These calculated values have been blurred a little, so none is exact.

With approximate r²SCAN+rVV10 with HSE06 band edges, the VBO (MgPSe3 relative to In2Se3-tet) for monolayer In2Se3-tet stacked on monolayer MgPSe3 (remark: this method failed a lab check: barrier for holes) is about -0.99 eV.
The approximate hybrid DFT (HSE06) value of the CBO (Si0.75Ge0.25 relative to Si) for the Si0.75Ge0.25-on-Si(110) heterojunction (remark: the alloy is an ordered stand-in) is -0.06 eV.
What does approximate DFT (r2SCAN) give for the energy of the lowest-lying structure found with net charge 0 and pair distance 4.46 Å, referenced to the closest pair of the (F_O + Sc_Hf) complex in ferroelectric orthorhombic HfO2? 0.30 eV.
In approximate DFT (r2SCAN), the activation energy of diffusion associated with vacancy-assisted diffusion of substitutional Ti on Ni sites in Ni is 2.8 eV.
Entry for interstitial Mn (Mn_i) diffusion in zircon-type ZrSiO4 (charge state +3, unpaired electrons: 4): approximate DFT (r2SCAN) energy barrier for migration along [0 0 1] = 0.93 eV.
